ML-r2SCAN gives tetragonal Ba1 In2 O5 Pt1 (space group P4/mbm) a static k value of 20.5. ML-r2SCAN+rVV10 gives monoclinic H5 N5 O3 Zn1 Zr3 (space group Cc) (remark: without LO-TO splitting) an ω_max(Γ) of 3542 1/cm. ML-r2SCAN predicts that the Au host with Li solute at T = 750 K has a grain boundary segregation free energy of -0.08 eV. ML-r2SCAN+rVV10 gives monoclinic Ge2 La2 Na1 Rb1 S8 (space group C2/m) (at 300 K) a lattice thermal conductivity κ_pure of isotopically pure material of 0.70 W/(m K). ML-r2SCAN predicts that monoclinic F1 Mo1 O4 Tm1 (space group C2/m) has a m_h of 4.9 m₀. ML-HSE06+SOC gives a GaSb/InAs0.25P0.5Sb0.25 heterostructure, strained to GaSb (001) (remark: this method failed a lab check) a CBO (InAs0.25P0.5Sb0.25 relative to GaSb) of -0.59 eV. ML-r2SCAN predicts that cubic Al1 F6 Li1 Rb2 (space group Fm-3m) has a r2SCAN electronic dielectric constant of 2.11. ML-r2SCAN+rVV10 predicts that amorphous B27.4Mg20.7O32.2N19.7 (remark: a learned potential made the glass) has an E_form of -2.04 eV atom⁻¹. ML-HSE06 gives the orthorhombic Ca1 Ni2 O3(103) surface (space group Immm) (from the bulk band edges) an IP of 5.09 eV. ML-r2SCAN gives largely disordered BaRu on an a-ZrO2 substrate (remark: a learned potential made the glass) an unrelaxed work of separation of 3.03 J/m2. ML-r2SCAN gives tetragonal Co4 Pt1 Ti1 V1 (space group P4/mmm) a bulk modulus K of 199 GPa. ML-r2SCAN predicts that ScTiN (space group R-3m) has an enthalpy of formation of -1.41 eV atom⁻¹. ML-LDA predicts that tetragonal Ga6 Mn2 P2 Zr3 (space group I-42m) has a modulus of rigidity of 80 GPa. ML-r2SCAN predicts that a film of Ta2Co on Ge(110) has a specific interfacial energy of 0.76 J/m2. ML-r2SCAN+rVV10 gives the hexagonal In1 N1 Y2(30-31) surface (space group P63/mmc) a workfunction of 3.08 eV. ML-r2SCAN gives a single niobium impurity atom in hexagonal Y (space group P63/mmc) an E_sol relative to the pure solute element of 1.20 eV. ML-r2SCAN and r2SCAN+rVV10 gives trigonal As2 Mg5 Te4 Zn2 (space group P-3m1) a static k value of 23.4. ML-r2SCAN predicts that Ta3Zn on amorphous SiO2 (remark: a learned potential made the glass; this method failed a lab check) has an effective metal work function of 4.03 eV. ML-HSE06+SOC predicts that an AlAs1−xSbx (x = 0.625)/Zn0.125Cd0.25Mg0.625Se heterostructure, strained to InP (110) (remark: this method failed a lab check) has a VBO (AlAs0.375Sb0.625 relative to Zn0.125Cd0.25Mg0.625Se) of 1.80 eV. an ML model of the study of a defect (r2SCAN, against HSE06's band edges) gives H(i) in hexagonal Au1 La3 S7 Si1 (space group P63) (remark: further charges may be stable) a defect formation energy at mid-gap under the most favorable growth conditions of 1.54 eV. ML-r2SCAN with HSE06's shift gives amorphous Te-Se-As (27 at.% Se and 26 at.% As, balance Te) (remark: a learned potential made the glass; this method failed a lab check) an estimated Tauc gap of 0.83 eV. ML-r2SCAN gives the cubic Cu2 Ni3 V4(110) surface (space group Fd-3m) a specific surface energy of 2.43 J/m2. ML-r2SCAN with HSE06 band edges predicts that P(Se) in tetragonal ordered Cd0.2Zn0.8Se (space group I-4m2) (in the growth that favours it most) (remark: further charges may be stable) has a defect formation energy at mid-gap of 0.61 eV. ML-r2SCAN gives monoclinic Ir2 O6 Pt1 (space group P21) an enthalpy of formation of -0.80 eV atom⁻¹.